| Crystal | Theory | Remark | Barrier height Φ_Bn [eV] |
|---|---|---|---|
| 1L-HfS₂ supported on Pb (100) | ML-r2SCAN+rVV10 with HSE06 band edges | this method failed a lab check | 0.26 |
| 1L-MoSi₂N₄ supported on NbSe₂ | ML-r2SCAN+rVV10 with HSE06 band edges | this method failed a lab check | 1.90 |
| 1L-MoSi₂N₄ supported on Sn (100) | ML-r2SCAN+rVV10 with HSE06 band edges | this method failed a lab check | 0.44 |
| 1L-MoSi₂N₄ supported on Cd (10-10) | ML-r2SCAN+rVV10 with HSE06 band edges | this method failed a lab check | 0.32 |
| 1L-PtSe₂ supported on Cd (10-10) | ML-r2SCAN+rVV10 with HSE06 band edges | this method failed a lab check | 0.68 |
| 1L-MoSe₂ supported on Pt₃Sn (111) | ML-r2SCAN+rVV10 with HSE06 band edges | this method failed a lab check | 0.82 |
| 1L-MoSe₂ supported on Pd (100) | ML-r2SCAN+rVV10 with HSE06 band edges | this method failed a lab check | 0.99 |
| 1L-GaTe supported on Fe (100) | ML-r2SCAN+rVV10 with HSE06 band edges | this method failed a lab check | 0.70 |
| 1L-SnO supported on Pt₃Sn (111) | ML-r2SCAN+rVV10 with HSE06 band edges | this method failed a lab check | 1.53 |
| 1L-phosphorene supported on WSi₂ (110) | ML-r2SCAN+rVV10 with HSE06 band edges | this method failed a lab check | 0.50 |
| 1L-MoSi₂N₄ supported on Pt₃Sn (111) | ML-r2SCAN+rVV10 with HSE06 band edges | this method failed a lab check | 0.95 |
| monolayer WSe2 on Cu(100) | ML-r2SCAN+rVV10 with HSE06 band edges | this method failed a lab check | 0.71 |